Estimated by a model fitted to DFT

{"compound": "orthorhombic PtSi(100)/cubic Ar(100) interface", "method": "ML-r2SCAN+rVV10", "remark": "this method failed a lab check: work of separation", "interfacial work of separation [J/m^2]": 0.17}
{"compound": "tetragonal Rb₂HgO₂(001)/trigonal La₂O₂Se(011̄1) interface", "method": "ML-r2SCAN+rVV10", "interfacial work of separation [J/m^2]": 0.3}
{"compound": "P63/mmc BaAgP(10-10) on Pnma BaH2(011)", "method": "ML-r2SCAN+rVV10", "interfacial work of separation [J/m^2]": 0.67}
{"compound": "cubic LaRh₂(100)/hexagonal Hf₅Si₃(101̄0) interface", "method": "ML-r2SCAN+rVV10", "interfacial work of separation [J/m^2]": 3.94}
{"compound": "face-centered cubic Pd(100)/cubic ZnS(110) interface", "method": "ML-r2SCAN+rVV10", "remark": "this method failed a lab check: work of separation", "interfacial work of separation [J/m^2]": 1.76}
{"compound": "I4/mcm Ni2B(110) on P63/mmc ScTe(10-10)", "method": "ML-r2SCAN+rVV10", "interfacial work of separation [J/m^2]": 2.18}
{"compound": "Fm-3m Pt(111) on F-43m GaN(111)B", "method": "ML-r2SCAN+rVV10", "remark": "this method failed a lab check: work of separation", "interfacial work of separation [J/m^2]": 2.53}
{"compound": "cubic TiIr₃(100)/orthorhombic BiInO₃(110) interface", "method": "ML-r2SCAN+rVV10", "remark": "this method failed a lab check: work of separation", "interfacial work of separation [J/m^2]": 1.7}
{"compound": "hexagonal WC(101̄0)/tetragonal Co₂B(101) interface", "method": "ML-r2SCAN+rVV10", "interfacial work of separation [J/m^2]": 4.73}
{"compound": "tetragonal CuAu(101)/hexagonal SrPd₅(101̄0) interface", "method": "ML-r2SCAN+rVV10", "interfacial work of separation [J/m^2]": 2.93}
{"compound": "hexagonal Tc(101̄0)/rhombohedral RbNdSe₂(0001) interface", "method": "ML-r2SCAN+rVV10", "remark": "this method failed a lab check: work of separation", "interfacial work of separation [J/m^2]": 0.5}
{"compound": "face-centered cubic Pd(111)/cubic ZrRu(111) interface", "method": "ML-r2SCAN+rVV10", "interfacial work of separation [J/m^2]": 4.35}
{"compound": "hexagonal MnBi(101̄0)/L12 ThRh₃(100) interface", "method": "ML-r2SCAN+rVV10", "interfacial work of separation [J/m^2]": 3.44}
{"compound": "I4/mmm WSi2(001) on Pnma HfSi(210)", "method": "ML-r2SCAN+rVV10", "interfacial work of separation [J/m^2]": 2.79}
{"compound": "γ-Ni(111)/NaCl-type NaI(100) interface", "method": "ML-r2SCAN+rVV10", "remark": "this method failed a lab check: work of separation", "interfacial work of separation [J/m^2]": 0.65}
{"compound": "NaCl-type PaN(100)/tetragonal MoB(001) interface", "method": "ML-r2SCAN+rVV10", "interfacial work of separation [J/m^2]": 3}
{"compound": "Pm-3m HoRh(110) on Cmcm BaPd(010)", "method": "ML-r2SCAN+rVV10", "interfacial work of separation [J/m^2]": 1.32}
{"compound": "cubic TaC(100)/Cu3Au-type NbIr₃(100) interface", "method": "ML-r2SCAN+rVV10", "interfacial work of separation [J/m^2]": 3.67}
{"compound": "Cmcm YGe(010) on P63/mmc Li3As(10-10)", "method": "ML-r2SCAN+rVV10", "remark": "this method failed a lab check: work of separation", "interfacial work of separation [J/m^2]": 0.98}
{"compound": "B3 BeTe(110)/cubic Si(100) interface", "method": "ML-r2SCAN+rVV10", "interfacial work of separation [J/m^2]": 1.32}
{"compound": "orthorhombic MoGe₂(001)/cubic V₃Ge(110) interface", "method": "ML-r2SCAN+rVV10", "interfacial work of separation [J/m^2]": 4.56}
{"compound": "Pnnm CuSe2(101) on I41/amd HfSiO4(110)", "method": "ML-r2SCAN+rVV10", "remark": "this method failed a lab check: work of separation", "interfacial work of separation [J/m^2]": 0.28}
{"compound": "hexagonal Tc(101̄0)/tetragonal Ba₂CaWO₆(110) interface", "method": "ML-r2SCAN+rVV10", "remark": "this method failed a lab check: work of separation", "interfacial work of separation [J/m^2]": 1.91}
{"compound": "rhombohedral PdCoO₂(0001)/tetragonal ThOSe(001) interface", "method": "ML-r2SCAN+rVV10", "remark": "this method failed a lab check: work of separation", "interfacial work of separation [J/m^2]": 2.23}